Surrogate-model predictions

## monoclinic HfO2 (P21/c), Zr at a Hf site paired with a Hf_i interstitial
ML-HSE06 results
neutral binding energy: 0.45 eV